| Crystal | Symmetry | System | Method | IP [eV] |
|---|---|---|---|---|
| NaSrSb | P4/nmm, no. 129 | (1 0 0) facet | ML-r²SCAN | 3.31 |
| GaSiSe | R$\bar{3}$m, no. 166 | (0001) facet | ML-r2SCAN+D4 | 5.52 |
| NaMgSb | F$\bar{4}$3m, no. 216 | (2 1 0) facet | ML-r2SCAN+rVV10 | 3.95 |
| AlAu3Se6 | P21/c | (001) surface | ML-r²SCAN | 5.72 |
| ordered Ba$_{0.5}$Sr$_{0.5}$Nb$_{2}$O$_{6}$ | P4/mmm, no. 123 | (1 0 5) facet | ML-r²SCAN | 6.64 |
| LaInTe$_{2}$ | I4$_{1}$/amd, no. 141 | (1 0 1) facet | ML-r²SCAN | 4.27 |
| La2CuSbSe5 | Ima2 | (110) surface | ML-r2SCAN+rVV10 | 5.25 |
| TaVO$_{5}$ | P4/n, no. 85 | (0 0 1) facet | ML-r2SCAN+U+rVV10 | 9.02 |